Estimated by a model fitted to DFT

## monoclinic HfO₂ [P2₁/c, monoclinic], K–Cu complex (Kᵢ–Cuᵢ)
ML-estimated hybrid DFT (HSE06) results
remark: shallow levels aren't counted
transition level above valence band (0/-2): 5.68 eV